Learned estimates of DFT results for real and hypothetical materials:

* orthorhombic WPd2V2Mg2O14 (space group Cmme, #67): ML-DFT-r2SCAN vibrational free energy (200 K) 68 meV/atom
* SeSnOS (space group Pca21): ML-DFT-r2SCAN vibrational free energy (200 K) 17 meV/atom
* monoclinic NiBi2S5 (space group C2/m, #12): ML-r²SCAN+rVV10 vibrational free energy (200 K) 8 meV/atom
* Sm2WO6 (space group C2/c): ML-DFT-r2SCAN vibrational free energy (200 K) 52 meV/atom